{"compound": "amorphous Sr31B28Al23Si18 oxynitride with 55% N", "method": "ML-r2SCAN+rVV10", "remark": "a learned potential made the glass", "ΔE_f [eV per atom]": -2.03}
{"compound": "Ba7 Hg3 Mn1 Mo3 O20(001) surface", "space_group": "P21, monoclinic", "system": "from the bulk band edges", "method": "ML-HSE06 hybrid DFT", "ionisation energy [eV]": 4.08}
{"compound": "amorphous Hf62Ti20La15Nb3 oxide", "method": "ML-r2SCAN+rVV10", "remark": "a learned potential made the glass", "ΔE_f [eV per atom]": -3.66}
{"compound": "glassy Ni79Co12C9", "method": "ML-r2SCAN meta-GGA", "remark": "a learned potential made the glass", "dens. [g/cm³]": 8.74}
{"compound": "Cu1 La1 Se1 Te1", "space_group": "P21/c, monoclinic", "method": "ML-r2SCAN+rVV10", "effective hole mass [m_e]": 0.45}
{"compound": "Zr2Ga/indium phosphide (100) interface", "method": "ML-r2SCAN with HSE06 band edges", "remark": "this method failed a lab check", "E_c − E_F at the interface [eV]": 0.29}
{"compound": "SiO2/HfO2 (amorphous, oxide dipole layer with Ti/Ac = 75/25)", "method": "ML-r2SCAN meta-GGA", "remark": "a learned potential made the glass; this method failed a lab check; the HfO2 is largely crystalline", "V_th shift [V]": -0.238}
{"compound": "amorphous Si60Al30P10 oxide", "method": "ML-r2SCAN meta-GGA", "remark": "a learned potential made the glass", "static relative permittivity ε_r": 4.50}
{"compound": "Si0.9Ca0.1O0.706N0.796 glass", "method": "ML-r2SCAN meta-GGA", "remark": "a learned potential made the glass", "static relative permittivity ε_r": 7.42}
{"compound": "Fm-3m ZrO2(110) on Fm-3m Rb2Se(110)", "method": "ML-r2SCAN+rVV10", "remark": "this method failed a lab check", "interfacial work of separation [J/m^2]": 0.85}
{"compound": "Ti5Al2C3(0001) [R-3m] on a barium molybdate (101) [I41/a] substrate", "method": "ML-r2SCAN+rVV10 with HSE06 band edges", "remark": "this method failed a lab check", "E_c − E_F at the interface [eV]": 0.39}
{"compound": "Hf6 Ni2 Pd3 Pt4 Rh12", "space_group": "I-4m2, tetragonal", "method": "ML-r2SCAN meta-GGA", "incompressibility [GPa]": 230}